Calculated results with some random noise added

approximate r2SCAN predicts that B-site Ca with an adjacent B vacancy [-4] in BN (zinc-blende) has an energy barrier for diffusion (excluding formation) (in all three dimensions) of 4.21 eV.